A fitted model's guesses for possibly hypothetical materials

When amorphous Zr54Si27Fe19 oxide is calculated with ML-r2SCAN with HSE06's shift (remark: a learned potential made the glass; this method failed a lab check), the predicted band gap energy by the Tauc method is 4.73 eV.

We ran ML-r2SCAN with HSE06's shift on amorphous SiZnAlOx (Si:Zn:Al = 92:6:2) (remark: a learned potential made the glass; this method failed a lab check) and found that its predicted band gap energy by the Tauc method is 6.64 eV.